Estimates for ideal, clean interfaces

ML-r2SCAN+rVV10 gives tetragonal Mo3B2 (201) on a tetragonal Hf3Ge2 (110) substrate a work of separation of 4.3 J/m2. ML-r2SCAN+rVV10 predicts that orthorhombic CsCuO (010) on a tetragonal HfO2 (101) substrate has a work of separation of 0.5 J/m2.